Ta3ScN6 [No. 182] was studied in ML-hybrid DFT (HSE06), where its estimated band gap equals 1.78 eV.
Within ML-DFT (r2SCAN), AgIn3 [No. 223] is found to have an energy of formation of 0.05 eV/atom.
Within ML-DFT (r2SCAN), a (110)-oriented surface of Co13Ni2 [No. 99] is found to have a surface energy of 2.51 J/m2.
Within ML-r²SCAN+U+rVV10, RuNpHgBr6 [No. 149] is found to have a hole mass of 3.06 m_e.
Within ML-r²SCAN+rVV10, rhombohedral ZnPtF6(01-12) with a hexagonal tungsten disulfide (0001) overlayer (remark: this method failed a lab check) is found to have a work of separation of 0.22 J/m².
Si3Ni14Pd7 [No. 2] was studied in ML-DFT (PBEsol), where its phonon-limited resistivity at 300 K equals 16.4 μΩ cm.
Within ML-HSE06 with spin–orbit coupling, AlAs0.1875Sb0.8125/InP on In0.625Al0.375As(001) (remark: this method failed a lab check) is found to have an electron barrier from the first layer into the second of -0.68 eV.
Within ML-HSE06 with spin–orbit coupling, the In0.3125Al0.6875As0.1875Sb0.8125/In0.5625Al0.4375As0.5Sb0.5 heterojunction grown on InP(001) (remark: this method failed a lab check) is found to have a hole barrier from the first layer into the second of 0.18 eV.
Within ML-r²SCAN+rVV10 with HSE06 band edges, cubic magnesium aluminate (100) on top of cubic lanthanum nitride (100) is found to have a valence offset (film less substrate) of -3.70 eV.
Within ML-DFT (r2SCAN), a dilute Rh impurity in beta-W is found to have a heat of solution from its element of -0.01 eV.
Within ML-hybrid DFT (HSE06), C2H2BNF4 [No. 4] is found to have an estimated band gap of 7.57 eV.
Within ML-HSE06 with spin–orbit coupling, the Sn0.0625Ge0.9375/MgSe0.0625S0.9375 heterojunction grown on GaAs(001) (remark: this method failed a lab check) is found to have an electron barrier from the first layer into the second of 0.59 eV.